| Compound | Symmetry | System | Functional | Remark | Result |
|---|---|---|---|---|---|
| RbBeBr3 | C2/m | - | ML-r2SCAN+rVV10 | - | predicted minimum direct band gap with spin-orbit coupling 5.40 eV |
| rhombohedral MgAlAsS | R3m | - | ML-r2SCAN+rVV10 | - | cohesive energy per atom 4.01 eV per atom |
| orthorhombic Mn3Co2Sn4Ru6 | Pbcm | - | ML-r2SCAN | - | plasmonic figure of merit −ε′/ε″ at 633 nm 0.00 |
| triclinic Ag4Au2Ga | P-1 | - | ML-r2SCAN | - | DOS at E_F with SOC 0.273 per eV per atom |
| Sr2Mg2As2O | C2/m | at 300 K | ML-r2SCAN | - | C_V/V 1.70 MJ/(m³ K) |
| monoclinic Cu2HgGeTe4 | P21/m | - | ML-r2SCAN+rVV10 | probably metallic, and in good metals electrons carry most of the heat | κ_ph,min 0.401 W/(m·K) |
| Rb2O | Cmmm | - | ML-HSE06 | - | predicted electronic band gap E_g with SOC included 2.35 eV |
| (100) monoclinic KSbO2 surface | C2/c | - | ML-r2SCAN | - | isotropic surface stress f (tensile positive) 0.20 N/m |